Estimates, from a fitted model

For each compound: ML-estimated fundamental gap [eV]; ML-estimated average atomic volume [Å³]; ML-estimated Debye temperature Θ_D [K]; ML-estimated melting point [K]
LiScSb2F14 is 6.53, 13.9, 295, 700
LiNbSe2O7 is 3.80, 13.4, 359, 1000
Cs0.6Rb0.4Tl0.84Cl3 is 2.71, 32, 129, 620
Ca2BeAs2 is 1.49, 22, 353, 1600
Zn1.88Ni0.12PHO5 is 5.27, 11.0, 412, 1200
InSb0.16P0.84 (F-43m) is 0.97, 27, 273, 1100
AlAgGe2Te4 is 0.94, 28, 183, 790
Cu2GeSe1.42S1.58 is 1.33, 20, 277, 1000